- Mg16ZnCd7F48 in P-3m1: ML-r²SCAN ab-plane effective electron mass 0.60 m₀
- Y2CrPt3Ag4 in P-4m2: ML-r²SCAN predicted SOC-corrected band gap 0.00 eV
- KMoPuF6 in P-31c: ML-r²SCAN net magnetic moment μ 0.695 μB/atom
- BaAuGe3 in I4mm: ML-r²SCAN negative ratio of transverse to axial strain 0.275
- Mg3PdF in C2/m: ML-r²SCAN reflectivity (550 nm) 63.0 %
- KCeSe2 in R-3m: ML-r2SCAN+rVV10 shifted to the HSE06 gap c-axis refractive index at 589 nm 2.06
- FePd2Ga in P4/mmm: ML-r²SCAN universal anisotropic index 1.56
- CaSe2 in Immm, for T = 300 K: ML-r²SCAN κL along c 2.93 W/m·K